Calculated results with some random noise added

approximate hybrid DFT (HSE06) gives the F-Y pair (F_O–Y_Hf) in o-hafnium oxide in #29 (remark: the host may rearrange around Y_Hf(+1)) a binding energy (positive if they attract) (Fermi level at the host's own trapped hole's level) of 0.35 eV.
approximate hybrid DFT (HSE06) predicts that the Hf-Ta pair (Hf_Zr–Ta_Zr) in baddeleyite (zirconia) has a binding energy (positive if they attract) (Fermi level at the conduction band's bottom) of -0.56 eV.